| Formula | Space group | System | Functional | Remark | Result |
|---|---|---|---|---|---|
| orthorhombic CuY₂O₄(001) | Cmce, orthorhombic | from the bulk band edges | ML-hybrid DFT (HSE06) | - | VBM depth below vacuum 6.49 eV |
| NdAlO3 | Pnma | (001) surface | ML-DFT (r2SCAN) | - | surface energy γ 1.76 J/m^2 |
| trigonal V₂SmK₂RbO₈(0001) | P-3m1, trigonal | - | ML-DFT (r2SCAN) | 4f levels left out | VBM depth below vacuum 6.28 eV |
| Au | Fm-3m | dilute Ru solute | ML-DFT (r2SCAN) | - | ΔH_sol (elemental solute reference) 1.41 eV |